Estimates, from a fitted model

Columns: ML-estimated κ_L [W/(m K)]; ML-estimated energy of formation [eV/atom]; ML-estimated incompressibility [gigapascals]; ML-estimated volume per atom [Å³/atom]; ML-estimated Debye temperature θ_D [kelvin]
Eu0.48Ba0.48Fe4Sb11.94: 1.6, -0.21, 85, 23, 282
YBaBS4: 1.3, -1.8, 46.3, 23, 280
Pr0.17Nd0.68Fe4Sb12: 1.1, -0.21, 89, 22, 299
ReSO (space group F-43m, cubic): 37, -1.0, 189, 13.9, 421
FeAs2O: 9, -0.69, 71, 16.3, 315
CuGa0.3In0.7Se2: 3.9, -0.53, 59, 23, 232
Co0.92Ni0.08Sb3: 6.4, -0.16, 97, 23, 303
Sn3Zr2Ba9Te6O19: 1.7, -2.5, 65, 20, 281